Estimates, from a fitted model

# ML-estimated bandgap [electronvolts]
Y2B(AsO4)3, 5.44
Cs4Ga6Ge3O17, 4.91
SPdO3, 2.60
Na2SnSO6, 4.53
SSn0.09Pb0.91, 0.49
orthorhombic Pr0.9Nd0.1FeO3 (#62), 2.07
Sr2.99Gd0.01Ga2O6, 4.05
TbAg3Te3, 0.60
Cs2Au2PtS6, 1.77
Ca5Ge0.56Sn1.44As6, 0.81
ZnGaInTe4, 1.55
BaAs3Fe3O13, 2.23
RbOsO3, 0.19
Pb0.15Cd0.85I2, 2.91
Mg3Sb1.46Bi0.54, 0.35
NaB3As2Se10, 2.10
Cu1.11Al0.89Se1.9, 2.59
Ca6DyB6CoO18, 3.60
CsCl0.8F0.2, 7.90
Cs0.75Rb1.25PtCl6, 2.05
Ba5Ga2B4Te7S7, 2.13
ordered Cd0.5Hg0.5Te, 0.38
Na2MgGe2S6, 2.98
CsPbCCl0.2O3F0.8, 4.13